Surrogate-model predictions

{"formula": "YZn(100) (Pm3̄m) deposited on RuAl(111) (Pm3̄m)", "xc": "surrogate r2SCAN+rVV10", "work of separation [J/m²]": 4.49}
{"formula": "WB₂(0001) (P6₃/mmc) deposited on Nb₃Au(110) (Pm3̄n)", "xc": "surrogate r2SCAN+rVV10", "work of separation [J/m²]": 5.07}
{"formula": "Ti₅Te₄(110) (I4/m) deposited on PdGe(011) (Pnma)", "xc": "surrogate r2SCAN+rVV10", "work of separation [J/m²]": 0.97}
{"formula": "Nb₅N₆(101̄0) (P6₃/mcm) deposited on BiOF(001) (P4/nmm)", "xc": "surrogate r2SCAN+rVV10", "remark": "this method failed a lab check: work of separation", "work of separation [J/m²]": 1.64}